compound; space group; theory; hole mass [m_e]
Sr₂AlNi₂(PO₄)₄; P1; ML-r2SCAN+U; 10.7
ordered Hg₀.₇₅Zn₀.₂₅S; P42₁2; ML-r2SCAN meta-GGA; 0.90
Mg15ZnS16; Cmm2; ML-r2SCAN meta-GGA; 2.05
C21H14F2O2; P-1; ML-r2SCAN+rVV10; 9.5
In3BAu3I14Cl; Cmcm; ML-r2SCAN+rVV10; 1.79
H₁₇C₁₅S₅N₅; P1̄; ML-r2SCAN+rVV10; 6.3
FrFe₂Cl₇; P2₁/m; ML-r2SCAN+U+rVV10; 8.1
AgNbO₃; Fd3̄m; ML-r2SCAN meta-GGA; 3.16